Approximate values from a learned model for real and hypothetical materials (not simulated directly)

InAc$_2$LiS$_5$ [P2/m] by ML-r2SCAN shifted to the HSE06 gap => long-wavelength refractive-index anisotropy 0.037
ZrTlRbSe$_3$ [P2$_1$/m] by ML-r2SCAN+rVV10 shifted to the HSE06 gap => long-wavelength refractive-index anisotropy 0.34
Nd$_2$OTe$_2$ [Ibam] by ML-r2SCAN+rVV10 shifted to the HSE06 gap => long-wavelength refractive-index anisotropy 0.223
Y3(SeO3)4F [P63mc] by ML-r2SCAN shifted to the HSE06 gap => long-wavelength refractive-index anisotropy 0.0221
GaSr$_3$N$_3$ [P6$_3$/m] by ML-r2SCAN shifted to the HSE06 gap => long-wavelength refractive-index anisotropy 0.37
Na$_3$Ba$_2$AtO$_6$ [P3m1] by ML-r2SCAN shifted to the HSE06 gap => long-wavelength refractive-index anisotropy 0.056
K2HgMoWO8 [Cc] by ML-r2SCAN shifted to the HSE06 gap => long-wavelength refractive-index anisotropy 0.063
Rb3KI4 [I4/mmm] by ML-r2SCAN+rVV10 shifted to the HSE06 gap => long-wavelength refractive-index anisotropy 0.0010